According to ML-r2SCAN+rVV10, NaLiZnPo2 (space group I-4m2) has a cohesive energy per atom with spin-orbit coupling (SOC) of 2.19 eV atom⁻¹.